At the ML-r²SCAN+rVV10 level, amorphous Sn69Si19Ga12 oxide (remark: a learned potential made the glass) shows a formation energy per atom of -1.96 eV per atom.